These calculated values have been blurred a little, so none is exact

Formula  Space group  System  Functional  Result
GeO2  P3121  mobile interstitial Be with charge +2, α-quartz  approximate r2SCAN  migration barrier (along [0 0 1]) 0.21 eV
zinc-blende ZnSe  -  interstitial N in charge state 0, unpaired electrons: 1  approximate HSE06  migration enthalpy (in all three dimensions) 1.38 eV